# Machine-learning estimates for possibly hypothetical materials (not first-principles results)

At the ML-DFT (r2SCAN) level, Fe–Bi–Ge metallic glass (70 at.% Fe, 15 at.% Bi and 15 at.% Ge) (remark: a learned potential made the glass) shows a mass density (ρ) of 8.5 g cm⁻³.

At the ML-DFT (r2SCAN) level, amorphous P76Cu24 (remark: a learned potential made the glass) shows a mass density (ρ) of 4.0 g cm⁻³.